crystal	symmetry	case	theory	remark	transition level above valence band (+1/0) [eV]
ordered Mg0.5Zn0.5O	P3m1, #156	aluminum at the zinc position	ML-r²SCAN with HSE06 band edges	further charges may be stable	3.46
MgWO4	P2/c, #13	interstitial lithium atom	ML-hybrid DFT (HSE06)	further charges may be stable	4.12
InP	F-43m, #216	indium self-interstitial	ML-r²SCAN with HSE06 band edges	further charges may be stable	1.40
Na2AuSb	Cmcm	Mo on Sb's site	ML-r²SCAN+rVV10 with HSE06 band edges	further charges may be stable	0.20
Ge2Pt3O8	Pbam	Pt on Ge's site	ML-r²SCAN with HSE06 band edges	further charges may be stable	0.47
BaTiS3	Pna21, #33	sulfur vacancy	ML-hybrid DFT (HSE06)	further charges may be stable	1.40
ordered SrSn0.5Ge0.5Te2	R-3m, #166	antimony at the tin position	ML-hybrid DFT (HSE06)	further charges may be stable	1.01
CaTeO4	I41/a	Cl on O's site	ML-r²SCAN with HSE06 band edges	further charges may be stable	3.00